Slide 4: V$_{2}$P$_{0.1365}$Si$_{0.7735}$C at a glance
ML-estimated Young's modulus: 291 GPa